# Properties predicted by machine learning for known or invented materials (not simulated directly)

Q: What does ML-r²SCAN+rVV10 give for BiTeP₂ (No. 166)?
A: The permittivity at 633 nm (ε2) is 25.1.

Q: What does ML-r²SCAN+U shifted to the HSE06 gap give for SrGeF₄ (No. 36)?
A: The Abbe number is 36.9.

Q: What does ML-r2SCAN give for CaCrTeO₆ (No. 163) (evaluated at temperature T = 300 K)?
A: The isochoric heat capacity is 2.43 MJ/(m³ K).

Q: What does ML-r²SCAN + SOC give for magnesium disulfate (No. 2)?
A: The valence spin splitting is 0.00 meV.